Values estimated by a neural network for possibly hypothetical materials (not first-principles results).

Calculations on the InAlO3(11-20) surface (R3m) with ML-r2SCAN yield a surface energy σ of 1.43 J m⁻².